Surrogate-model predictions

1. Pm3̄m Ni₃Ge(111) on a P6̄2m TaN(101̄0) substrate: surrogate r2SCAN+rVV10 work of separation 3.8 J/m²